# Neural-network predictions for possibly hypothetical materials

According to an ML model of a dielectric-dependent hybrid with spin–orbit coupling, the interface of Ba0.5Ca0.5Hf0.25Ti0.75O3 with KNbO3, (001) orientation, at the in-plane lattice constant of KNbO3 (remark: this method failed a lab check) has an electron barrier from the first layer into the second layer of -0.6 eV.
According to an ML model of a dielectric-dependent hybrid with spin–orbit coupling, the interface of β-Al0.75Ga1.25O3 with β-AlGaO3, (010) orientation, at the in-plane lattice constant of β-Ga2O3 (remark: this method failed a lab check) has an electron barrier from the first layer into the second layer of 0.3 eV.
At the ML model of a dielectric-dependent hybrid with spin–orbit coupling level, β-Al0.5In0.25Ga1.25O3/β-Al1.5Ga0.5O3 on β-Al0.25In0.25Ga1.5O3(010) (remark: this method failed a lab check) shows an electron barrier from the first layer into the second layer of 1.2 eV.
At the ML model of a dielectric-dependent hybrid with spin–orbit coupling level, the interface of KTaO3 with SrHf0.5Ti0.5O3, (001) orientation, at the in-plane lattice constant of KTaO3 (remark: this method failed a lab check) shows an electron barrier from the first layer into the second layer of 1.0 eV.
At the ML model of a dielectric-dependent hybrid with spin–orbit coupling level, AgTaO3/SrGeO3 on K0.5Ag0.5TaO3(001) (remark: this method failed a lab check) shows an electron barrier from the first layer into the second layer of -1.6 eV.
At the ML model of a dielectric-dependent hybrid with spin–orbit coupling level, NaSbO3/La0.5Y0.5ScO3 on BaZr0.25Ge0.75O3(001) (remark: this method failed a lab check) shows an electron barrier from the first layer into the second layer of 3.9 eV.
According to an ML model of a dielectric-dependent hybrid with spin–orbit coupling, the interface of β-Al0.5In0.25Ga1.25O3 with β-Al1.25Ga0.75O3, (001) orientation, at the in-plane lattice constant of β-Al1.25Ga0.75O3 (remark: this method failed a lab check) has an electron barrier from the first layer into the second layer of 1.1 eV.
At the ML model of a dielectric-dependent hybrid with spin–orbit coupling level, the interface of La0.5Bi0.5Sc0.75In0.25O3 with LaYO3, (001) orientation, at the in-plane lattice constant of BaSnO3 (remark: this method failed a lab check) shows an electron barrier from the first layer into the second layer of 2.3 eV.
According to an ML model of a dielectric-dependent hybrid with spin–orbit coupling, the interface of LaIn0.25Lu0.75O3 with K0.5Ag0.5TaO3, (001) orientation, at the in-plane lattice constant of Ba0.5Sr0.5TiO3 (remark: this method failed a lab check) has an electron barrier from the first layer into the second layer of -2.8 eV.
At the ML model of a dielectric-dependent hybrid with spin–orbit coupling level, KNbO3/Sr0.5Pb0.5HfO3 on BiInO3(001) (remark: this method failed a lab check) shows an electron barrier from the first layer into the second layer of 2.1 eV.
According to an ML model of a dielectric-dependent hybrid with spin–orbit coupling, the interface of β-Al0.5In0.25Ga1.25O3 with β-AlGaO3, (010) orientation, at the in-plane lattice constant of β-AlGaO3 (remark: this method failed a lab check) has an electron barrier from the first layer into the second layer of 1.0 eV.
According to an ML model of a dielectric-dependent hybrid with spin–orbit coupling, KTa0.5Nb0.5O3/NaSbO3 on PbSnO3(001) (remark: this method failed a lab check) has an electron barrier from the first layer into the second layer of -1.1 eV.